Surrogate-model predictions

silicon, Ag on Si's site next to Se on Si's site
functional: ML-HSE06
binding energy of the pair in charge state 0: 2.13 eV

HfO2 [Pca21], +3 state of the interstitial Br atom, polar orthorhombic
functional: surrogate r2SCAN
migration barrier: 1.62 eV

α-Al2O3, vanadium interstitial complexed with Cl on the O site
functional: ML-predicted HSE06
pair binding energy for neutral defects (positive means attraction): 1.93 eV

4H-SiC, In at a C site beside substitutional C on the Si sublattice
functional: surrogate HSE06
remark: shallow levels aren't counted
charge transition level (+1/0) below the conduction band minimum: 2.09 eV

ZrO2 [P42/nmc], Ta interstitial, q = +3, tetragonal
functional: surrogate HSE06
kinetic barrier to long-range diffusion: 1.98 eV